Estimates from a network trained on simulations for materials that may not exist (not calculations):

We ran ML-r2SCAN on Ca3 O6 Os1 in No. 14 and found that its bulk modulus is 134 GPa.
When the BePd–GaN(0001) interface is calculated with ML-r²SCAN with HSE06 band edges (remark: this method failed a lab check), the n-type barrier height is 0.86 eV.
We ran ML-r²SCAN+rVV10 on Zr3AlN(001) deposited on SrTe(100) (remark: this method failed a lab check) and found that its work of interfacial separation is 1.01 J/m2.
When Ge7 Mg2 Ni9 in No. 164 is calculated with ML-HSE06, the predicted energy gap is 0.00 eV.
When the interface of Ga0.8125In0.1875Sb with InP0.5As0.5 (substrate: In0.875Al0.125As(001)) is calculated with ML-HSE06 + spin-orbit coupling (remark: this method failed a lab check), the E_v(In0.1875Ga0.8125Sb) - E_v(InAs0.5P0.5) is 0.91 eV.
We ran an ML model of the study of a defect (r²SCAN, against HSE06's band edges) on a manganese interstitial defect in Ga4 O8 Si1 in No. 12 (remark: further charges may be stable) and found that its defect formation energy at mid-gap under the most favorable growth conditions is 0.52 eV.
When Sb3Ti/a-HfO2, interfacial oxygen 7 nm⁻² is calculated with ML-r2SCAN (remark: a learned potential made the glass; this method failed a lab check), the EWF is 4.63 eV.
When V on Cu's site in Cu2Ga2TeS3 in C2 (in the growth that favours it most) is calculated with ML-r²SCAN with HSE06 band edges (remark: further charges may be stable), the formation energy with the Fermi level at midgap is 1.44 eV.